Estimated by a model fitted to DFT

Al on Hf's site next to Se on O's site in monoclinic HfO2 was studied in estimated HSE06, where its equilibrium binding energy at mid-gap equals 1.36 eV.
Within ML-estimated r2SCAN, the Bi_Si-V_Si pair [+2] in 4H-SiC is found to have a hopping barrier for long-range diffusion of 6.51 eV.